Estimates, from a fitted model

Columns: ML-estimated direct energy gap [eV]; ML-estimated high-frequency dielectric constant; ML-estimated melting point [K]; ML-estimated volume per atom [Å³/atom]; ML-estimated highest phonon frequency [cm-1]
Cd0.1Zn0.9Ag2SiS4 [Pmn21]: 3.30 5.5 1226 20.8 530
InSbS4: 2.54 7.2 902 23.7 380
Ca3Ge2B6O16: 7.00 2.9 1468 10.05 1300
Sr3Lu2Zn5O11: 4.15 3.7 1934 13.42 650
ZrPN3: 3.43 6.3 2012 10.75 1100
Si0.059Ge0.926Sn0.0135In0.0015 [Fd-3m]: 0.85 16 963 22.8 380
ScB2SbP2: 1.26 12 1477 16.08 710
Tl8Hg5Te2I12Cl2: 2.10 6.5 624 36.5 200